Ba(PF6)2 (space group Cm) / ML-r2SCAN+rVV10 / hole effective mass m$_p$*: 17.6 m_e
In$_x$Ga$_{1-x}$As (x = 0.125)/Al$_{0.0625}$Ga$_{0.9375}$P$_{0.875}$Sb$_{0.125}$ heterojunction on a (110) GaAs substrate / ML-HSE06+SOC (remark: this method failed a lab check) / VBM of In$_{0.125}$Ga$_{0.875}$As relative to Al$_{0.0625}$Ga$_{0.9375}$P$_{0.875}$Sb$_{0.125}$: 0.19 eV